| Compound | Symmetry | Case | Theory | Remark | Result |
|---|---|---|---|---|---|
| Sn30Si19Te18Se33 glass | - | - | ML-r²SCAN+rVV10 | a learned potential made the glass | ρ 4.77 g/cm3 |
| La3Co2Si4Ge4 | P-6m2 | - | ML-DFT-HSE06 | - | estimated energy gap 0.00 eV |
| Ti4Hf2O | C2/m | - | ML-DFT-r2SCAN | - | E_form -0.84 eV per atom |
| Mg2ZnP2 | P3m1 | Al(Zn) | ML-DFT-HSE06 | further charges may be stable | (+/0) thermodynamic transition level above the valence band edge 1.65 eV |
| In0.1875Ga0.8125P0.8125Sb0.1875/ZnS1−xSex (x = 0.5625) heterojunction grown on GaAs(001) | - | - | ML-HSE06 with spin–orbit coupling | this method failed a lab check | conduction band discontinuity ΔEc (positive if higher in ZnS0.4375Se0.5625) -0.12 eV |
| Pt4Cu4Au5(130) surface | I4/m | - | ML-DFT-r2SCAN | - | workfunction 5.16 eV |
| AlSiO3 | P-31m | N(O) | ML-r²SCAN with HSE06 band edges | further charges may be stable | (0/-) thermodynamic transition level above the valence band edge 2.34 eV |
| LaLuO3/BaxPb1−xZrO3 (x = 0.5) heterojunction grown on SrTiO3(001) | - | - | an ML model of a dielectric-dependent hybrid with spin–orbit coupling | this method failed a lab check | conduction band discontinuity ΔEc (positive if higher in Ba0.5Pb0.5ZrO3) -2.55 eV |
| AlN/Mg0.375Cd0.0625Zn0.5625O heterojunction grown on AlN(0001) | - | - | ML-HSE06 with spin–orbit coupling | this method failed a lab check | valence band discontinuity ΔEv (positive if higher in AlN) -0.54 eV |
| Al2Te2S | P42mc | - | ML-r²SCAN+rVV10 | - | E_form -0.73 eV per atom |
| amorphous Si68Ca17B15 oxide | - | - | ML-r²SCAN with HSE06's shift | a learned potential made the glass; this method failed a lab check | estimated Tauc bandgap Eg 7.01 eV |
| film of Cr2AlC(0001) (P63/mmc) on WS2(0001) (P63/mmc) | - | - | ML-r²SCAN+rVV10 with HSE06 band edges | this method failed a lab check | n-type Schottky barrier 0.67 eV |